Learned estimates of DFT results for materials that may not exist (not calculations)

formula  space group  theory  basal-plane hole effective mass [m_0]
KCsTl2Cl8  I-4  ML-r2SCAN+rVV10  8.6
trigonal Fe₂Bi₄IBrO₈  P3₁  ML-r²SCAN  1.67
TlCrGe$_{2}$Cl$_{8}$  #147  ML-r2SCAN+U+rVV10  2.82
RbLiIrCl$_{6}$  #149  ML-r2SCAN+rVV10  6.6
SrV$_{2}$F$_{12}$  #115  ML-r2SCAN+rVV10  11.7
C$_{12}$H$_{36}$Cl$_{2}$Sb$_{4}$W  #121  ML-r2SCAN+rVV10  14.6
RbSbF$_{6}$  #132  ML-r²SCAN  10.9
CsK$_{2}$CdBr$_{5}$  #140  ML-r2SCAN+rVV10  2.57
BaNpVO$_{6}$  #149  ML-r²SCAN  3.5
Ba2Bi2Se5  P-3m1  ML-r2SCAN+rVV10  0.61
RbNa$_{2}$BN$_{2}$  #139  ML-r²SCAN  2.72
LaCd$_{3}$Sb$_{3}$  #176  ML-r²SCAN  0.62
Cs$_{3}$ZrOF$_{5}$  #107  ML-r²SCAN  8.8
LiCu3Ga4S8  P-4  ML-r²SCAN  1.39
FrAlMo2O8  P-3  ML-r2SCAN+U  4.1
HoAl$_{3}$Cl$_{12}$  #151  ML-r2SCAN+rVV10  28.3
CsTbS$_{2}$  #166  ML-r2SCAN+rVV10  0.67
RbScIn2Cl6  R-3  ML-r2SCAN+rVV10  2.92
NdNbO$_{4}$  #141  ML-r²SCAN  3.01
YScS3  R3c  ML-r²SCAN  1.14
CsMgZn$_{2}$(BO$_{3}$)$_{2}$F  #163  ML-r²SCAN  3.2
Ba$_{3}$Eu$_{2}$Y$_{6}$FeO$_{15}$  #127  ML-r²SCAN  48
Er$_{3}$Am$_{2}$Tl$_{2}$Ag$_{3}$O$_{10}$  #166  ML-r²SCAN  5.5
Sc$_{2}$ZnZrO$_{6}$  #148  ML-r²SCAN  2.06